La$_{4}$RhGa intermetallic (C2/c, #15)
functional: ML-r2SCAN meta-GGA
spin-orbit-corrected cohesive energy E$_{coh}$: 4.39 eV atom⁻¹

ScCoSn$_{2}$ intermetallic (Cmcm, #63)
functional: ML-r2SCAN meta-GGA
spin-orbit-corrected cohesive energy E$_{coh}$: 3.98 eV atom⁻¹

MnGa$_{2}$TeSe$_{3}$ (P1, #1)
functional: ML-r2SCAN meta-GGA
spin-orbit-corrected cohesive energy E$_{coh}$: 3.28 eV atom⁻¹

CoSn2Si2 (P-3)
functional: ML-r2SCAN meta-GGA
spin-orbit-corrected cohesive energy E$_{coh}$: 4.00 eV atom⁻¹